These calculated values have been blurred a little, so none is exact.

At the approximate r2SCAN+rVV10 with HSE06 band edges level, the barrier height for electrons going from arsenene to LaOBr for LaOBr on arsenene is about 1.42 eV.
With approximate HSE06, the E_bind (Fermi level at the host's own trapped hole's level, isolated defects minus complex) for a defect pair of Ge replacing Zr and Mg replacing Zr in monoclinic ZrO2 (P21/c) (remark: the host may rearrange around Ge_Zr–Mg_Zr(0); the host may rearrange around Mg_Zr(+2)) is -0.26 eV.
With the approximate r2SCAN+rVV10 functional, the ideal work of separation for the AgMg(110)/NiSi(111) (MnP structure) interface works out to about 2.05 J m⁻².
We consider Mo on W's site next to a vacancy of W in 2H-WSe2 (P63/mmc) (remark: at or just beyond a band edge in HSE06), for which the approximate HSE06 donor ionization energy (1+/0) is 0.81 eV.
If approximate dielectric-dependent hybrid+SOC is used for the La0.5Bi0.5Al0.25Sc0.75O3/BiSc0.75Al0.25O3 heterojunction, strained to Sr0.5Pb0.5TiO3 (001) (remark: this method failed a lab check: barrier for electrons), the resulting barrier height for electrons going from La0.5Bi0.5Al0.25Sc0.75O3 to BiAl0.25Sc0.75O3 is 0.0 eV.
For a system consisting of V(Ti)-mediated Nb(Ti) diffusion in hcp Ti, the approximate r2SCAN vacancy formation energy (Evf) is about 2.50 eV.
The approximate r2SCAN prediction for the 3D migration energy barrier Em of interstitial Cl (Cl(i)) diffusion in zinc blende CdTe (+1 charge state) is about 0.24 eV.
If approximate r2SCAN is used for a defect pair of Zn replacing Al and an O vacancy in alpha-Al2O3 (R-3c), the resulting E_bind (Zn(Al)′ + V(O)^× -> (Zn(Al)-V(O))′, isolated defects minus complex) is 1.4 eV.
Result for the W0.75Mo0.25Te2/In2Se3-oct vdW heterojunction (remark: unreliable, as it has next to no gap), approximate r2SCAN+rVV10 with HSE06 band edges level, barrier height for electrons going from In2Se3-oct to Mo0.25W0.75Te2: about 1.2 eV.
Approximate r2SCAN puts the lowest total energy found for defects 4.64 Å apart minus that of the nearest pair in the -2 charge state for a defect pair of F replacing O and a La vacancy in rhombohedral LaAlO3 (R-3c) at about 0.15 eV.
Using approximate r2SCAN+rVV10 with HSE06 band edges, we find that the barrier height for holes going from CdI2 to BiOCl for the BiOCl/CdI2 vdW heterojunction (remark: this method failed a lab check: barrier for holes) is about 1.42 eV.
With the approximate HSE06 functional, the E_bind (neutral defects, isolated defects minus complex) for Mg on Hf's site next to interstitial H in HfZrO4 (Pc, an ordered alloy) (remark: the host may rearrange around Mg_Hf(0)) works out to 5.23 eV.
As for the Br interstitial at the interface between the Si layer and the underlying Si0.75Ge0.25(001) (0.83 x 10^14 cm^-2) (remark: the alloy is an ordered stand-in), the energy to transfer the dopant from the Si0.75Ge0.25 interior to the interface with approximate r2SCAN comes out at 0.0 eV.
The approximate r2SCAN+rVV10 with HSE06 band edges prediction for the barrier height for electrons going from GeTe to Ag2BaGeS4 of tetragonal Ag2BaGeS4(001) on a cubic GeTe(100) substrate is about 0.68 eV.
